# Predictions of a model fitted to DFT for real and hypothetical materials

With ML-r2SCAN+rVV10 with HSE06 band edges, we obtain for VN(100)/1L α-In2Se3 (octahedral In down) (remark: this method failed a lab check) an n-SBH of -0.50 eV.

Calculations on Pt(110)/1L SnSe with ML-r2SCAN+rVV10 with HSE06 band edges (remark: this method failed a lab check) yield an n-SBH of 0.68 eV.

With ML-r2SCAN+rVV10 with HSE06 band edges, we obtain for monolayer SnSe on ZrN(100) (remark: this method failed a lab check) an n-SBH of 0.18 eV.

Calculations on ZrSiTe/1L Bi2Se3 with ML-r2SCAN+rVV10 with HSE06 band edges (remark: this method failed a lab check) yield an n-SBH of -0.40 eV.

With ML-r2SCAN+rVV10 with HSE06 band edges, we obtain for PtTe/1L PtTe2 (remark: this method failed a lab check) an n-SBH of 0.79 eV.

Calculations on Cu(111)/1L WSe2 with ML-r2SCAN+rVV10 with HSE06 band edges (remark: this method failed a lab check) yield an n-SBH of 0.65 eV.

With ML-r2SCAN+rVV10 with HSE06 band edges, we obtain for monolayer MoSSe (S side down) on Ti3C2Cl2 (remark: this method failed a lab check) an n-SBH of 0.31 eV.

With ML-r2SCAN+rVV10 with HSE06 band edges, we obtain for Zn(10-10)/1L PbI2 (remark: this method failed a lab check) an n-SBH of 0.01 eV.

With ML-r2SCAN+rVV10 with HSE06 band edges, we obtain for Pt(100)/1L MoSi2N4 (remark: this method failed a lab check) an n-SBH of 1.31 eV.

With ML-r2SCAN+rVV10 with HSE06 band edges, we obtain for HfTe2/1L GaS (remark: this method failed a lab check) an n-SBH of 1.27 eV.

Calculations on Pt3Sn(111)/1L PtSe2 with ML-r2SCAN+rVV10 with HSE06 band edges (remark: this method failed a lab check) yield an n-SBH of 0.95 eV.

With ML-r2SCAN+rVV10 with HSE06 band edges, we obtain for monolayer WSSe (Se side down) on Td-WTe2 (remark: this method failed a lab check) an n-SBH of 1.26 eV.

Calculations on Cd(10-10)/1L ZrS3 with ML-r2SCAN+rVV10 with HSE06 band edges (remark: this method failed a lab check) yield an n-SBH of 0.05 eV.

Calculations on NbN(100)/1L MoSi2N4 with ML-r2SCAN+rVV10 with HSE06 band edges (remark: this method failed a lab check) yield an n-SBH of -0.15 eV.

With ML-r2SCAN+rVV10 with HSE06 band edges, we obtain for Mg(0001)/1L h-BN (remark: this method failed a lab check) an n-SBH of 2.53 eV.

Calculations on TiTe2/1L PbI2 with ML-r2SCAN+rVV10 with HSE06 band edges (remark: this method failed a lab check) yield an n-SBH of 0.78 eV.